ML estimates (not first-principles results):

Calculations on bilayer FeC2O2S2 with ML-r²SCAN+rVV10 (remark: this method failed a lab check) yield an energy per unit area required to separate the layers of 0.209 J/m².
With ML-r²SCAN+rVV10, we obtain for two-layer Bi$_2$SeTe$_2$ (remark: this method failed a lab check) an energy per unit area required to separate the layers of 0.296 J/m².
Calculations on bilayer WTe5 with ML-r²SCAN+rVV10 (remark: this method failed a lab check) yield an energy per unit area required to separate the layers of 0.317 J/m².
Calculations on bilayer NbRuTe4 with ML-r²SCAN+rVV10 (remark: this method failed a lab check) yield an energy per unit area required to separate the layers of 0.372 J/m².